Machine-learning estimates, not calculations

compound, theory, remark, work of separation [J m-2]
Cmcm NbB(010) on Fm-3m HfB12(100), surrogate r2SCAN+rVV10, -, 5
P63/mmc Ti2GaN(10-10) on Pmmn CuTe(001), surrogate r2SCAN+rVV10, -, 0.8
I4/mmm OsAl2(001) on Fm-3m KBr(110), surrogate r2SCAN+rVV10, -, 0.4
Pnma BaCl2(100)/Fm-3m ScN(100), surrogate r2SCAN+rVV10, -, 0.4
F-43m CdTe(110) on F-43m TiNiSn(110), surrogate r2SCAN+rVV10, -, 1.4
P63/mmc Hf2S(0001)/R-3m NaScO2(10-11), surrogate r2SCAN+rVV10, this method failed a lab check: work of separation, 1.8
Fm-3m Pd(110) on Pm-3m LaMg(110), surrogate r2SCAN+rVV10, -, 4.4
Fm-3m Al(111) on Fd-3m MgCu2(100), surrogate r2SCAN+rVV10, -, 2.6
P-6m2 MoP(0001)/Pnma NdBO3(011), surrogate r2SCAN+rVV10, this method failed a lab check: work of separation, 1.6
P42/mnm MnO2(100)/Fm-3m GeTe(110), surrogate r2SCAN+rVV10, -, 1
Fd-3m YPt2(111)/F-43m CdTe(111)B, surrogate r2SCAN+rVV10, this method failed a lab check: work of separation, 1.9
C2/m CuAl(001)/F-43m CuI(100), surrogate r2SCAN+rVV10, this method failed a lab check: work of separation, 1.2
Fm-3m ScSe(100) on Pm-3m NbIr3(111), surrogate r2SCAN+rVV10, -, 2.5
Fm-3m NaF(100)/Pca21 HfO2(110), surrogate r2SCAN+rVV10, -, 1.1
P63/mcm Ti5Si3(0001)/Cmce Ga(001), surrogate r2SCAN+rVV10, -, 3.2
R-3 MgTiO3(01-12) on R-3 ZnSnF6(01-12), surrogate r2SCAN+rVV10, -, 1.2
I4/mmm NbGa3(001)/Fd-3m PrPt2(100), surrogate r2SCAN+rVV10, -, 3.3
Pm-3m HoHg(111) on R-3 CrGeTe3(0001), surrogate r2SCAN+rVV10, this method failed a lab check: work of separation, 1.6
Pnma FeB(210)/Pm-3m SrMg(100), surrogate r2SCAN+rVV10, -, 2.3
Pm-3m Ba3SnO(110)/P6/mmm YCu5(10-10), surrogate r2SCAN+rVV10, -, 1.2
I4/mcm Co2B(101) on P-6m2 TaN(10-11), surrogate r2SCAN+rVV10, -, 4.5
NiAl(110) on W2B(101) (CuAl2 structure), surrogate r2SCAN+rVV10, "this method has passed no lab check, and failed one on pairs that react", 4
C2/m Ni3Sn4(100)/Cmc21 Rb2Se3(110), surrogate r2SCAN+rVV10, this method failed a lab check: work of separation, 0.9
Fm-3m ZrC(100)/P63/mmc MnSb(10-10), surrogate r2SCAN+rVV10, -, 1.6
Pnma NaMgF3(101)/P213 RuSi(100), surrogate r2SCAN+rVV10, -, 0.6
P-3m1 HfTe2(0001)/Fm-3m Ir(111), surrogate r2SCAN+rVV10, -, 1.3
Pnma SrHfO3(010) on F-43m TiNiSn(100), surrogate r2SCAN+rVV10, -, 1.6
Fm-3m Cu(111)/P212121 GeF2(101), surrogate r2SCAN+rVV10, this method failed a lab check: work of separation, 0.8
P4/nmm CuMnAs(100)/Fm-3m Pd(111), surrogate r2SCAN+rVV10, -, 3.7
Pm-3m ScPd3(100) on Fd-3m NdPt2(110), surrogate r2SCAN+rVV10, -, 3.3
Cmce Ba5Sb4(201)/F-43m YNiSb(110), surrogate r2SCAN+rVV10, -, 1.6
I4/mcm Nb5Si3(100)/Cmcm CsCuO(100), surrogate r2SCAN+rVV10, this method failed a lab check: work of separation, 1.8